| crystal | symmetry | theory | remark | predicted band gap [eV] |
|---|---|---|---|---|
| Ba3Dy2Ag2O5Se2 | Cmcm | ML-r2SCAN+rVV10 | 4f levels left out | 2.2 |
| Sc4IrPt3 | Pmmm | ML-r2SCAN | - | 0.0 |